Rough figures, taken from calculations and perturbed at random.

System: a ZrSSe/Mo0.5W0.5Se2 van der Waals heterostructure (remark: this method failed a lab check: barrier for holes); functional: approximate r2SCAN+rVV10 with HSE06 band edges; valence-band edge of Mo0.5W0.5Se2 above that of ZrSSe: 0.59 eV.
If approximate r2SCAN+rVV10 with HSE06 band edges is used for a HfSSe/SnS van der Waals heterostructure (remark: this method failed a lab check: barrier for holes), the resulting valence-band edge of SnS above that of HfSSe is 0.91 eV.
The entry for a SnS/BiI3 van der Waals heterostructure (remark: this method failed a lab check: barrier for holes) records the approximate r2SCAN+rVV10 with HSE06 band edges valence-band edge of BiI3 above that of SnS as -1.9 eV.
The table lists the approximate r2SCAN+rVV10 with HSE06 band edges valence-band edge of WSe2 above that of MoO3 for a MoO3/WSe2 van der Waals heterostructure (remark: unreliable, as it has next to no gap; this method failed a lab check: barrier for holes) as 2.57 eV.
The value we adopt for the approximate r2SCAN+rVV10 with HSE06 band edges valence-band edge of PtO2 above that of arsenene of arsenene on PtO2 (remark: this method failed a lab check: barrier for holes) is about -1.87 eV.
The approximate r2SCAN+rVV10 with HSE06 band edges functional places the valence-band edge of BiClTe above that of ZrNBr for a ZrNBr/BiClTe van der Waals heterostructure (remark: this method failed a lab check: barrier for holes) at 0.79 eV.
[approximate r2SCAN+rVV10 with HSE06 band edges] The valence-band edge of GeI2 above that of ZrS3 for a ZrS3/GeI2 van der Waals heterostructure (remark: this method failed a lab check: barrier for holes) is about 0.8 eV.
Checked the approximate r2SCAN+rVV10 with HSE06 band edges valence-band edge of CH above that of SnO for a SnO/CH van der Waals heterostructure (remark: this method failed a lab check: barrier for holes) and got about 0.9 eV.
